Estimated by a model fitted to DFT

Formula & Symmetry & Case & Theory & Remark & Result \\
\hline
α-GaN & - & (N_i + Hf_Ga) complex & ML-predicted HSE06 & - & Eb (energy released on pairing) for (Hf_Ga-N_i)^+2 from Hf_Ga^+1 + N_i^+1 -0.49 eV \\
monoclinic HfO2 & P21/c & (K_i + Zr_Hf) complex & ML-estimated HSE06 & - & Eb (energy released on pairing) for (Zr_Hf-K_i)^-1 from Zr_Hf^0 + K_i^-1 0.38 eV \\
2H-MoS2 & P63/mmc & (Y_Mo + Li_Mo) complex & ML-predicted HSE06 & - & Eb (energy released on pairing) for neutral pair from neutral constituents 1.25 eV \\
4H-SiC & P63mc & (Y_Si + O_Si) complex & ML-predicted HSE06 & shallow levels aren't counted & acceptor ionization energy (0/-1) 1.62 eV \\
β-Ga2O3 & - & (O_i + N_O) complex & ML-predicted HSE06 & - & Eb (energy released on pairing) for (N_O-O_i)^+2 from N_O^+1 + O_i^+1 1.64 eV \\
monoclinic ZrO2 & P21/c & (V_O + Se_O) complex & ML-estimated HSE06 & - & Eb (energy released on pairing) for (Se_O-V_O)^-1 from Se_O^0 + V_O^-1 0.54 eV \\
diamond cubic Si & - & (K_i + Se_Si) complex & ML-HSE06 & - & Eb (energy released on pairing) for Fermi energy at mid-gap 0.2 eV \\
bixbyite Y2O3 & Ia-3 & interstitial N (N_i) diffusion, 1- charge state & ML-HSE06 & - & migration barrier 1.68 eV \\
corundum (Al2O3) & - & (Sb_Al + C_O) complex & ML-predicted HSE06 & - & Eb (energy released on pairing) for (C_O-Sb_Al)^+5 from C_O^+3 + Sb_Al^+2 -1.53 eV \\
α-quartz SiO2 & P3221 & (N_i + Al_Si) complex & ML-estimated HSE06 & shallow levels aren't counted & ε(-1/-2) − Ev 5.25 eV \\
rutile (TiO2) & - & (Co_i + V_Ti) complex & estimated HSE06 & - & Eb (energy released on pairing) for (V_Ti-Co_i)^-2 from V_Ti^-4 + Co_i^+2 1.46 eV \\
cubic Sc2O3 & Ia-3 & (Cl_i + Cd_Sc) complex & estimated HSE06 & - & Eb (energy released on pairing) for (Cd_Sc-Cl_i)^+1 from Cd_Sc^0 + Cl_i^+1 0.66 eV \\
argutite (GeO2) & - & (Mg_Ge + As_Ge) complex & ML-predicted HSE06 & shallow levels aren't counted & ε(+1/0) − Ev 0.47 eV \\
zinc-blende BAs & F-43m & interstitial Cu (Cu_i) diffusion, neutral charge state & surrogate HSE06 & - & migration barrier 1.05 eV \\
diamond (C) & - & (Cu_i + Al_C) complex & ML-estimated HSE06 & shallow levels aren't counted & acceptor ionization energy (0/-1) 4.77 eV \\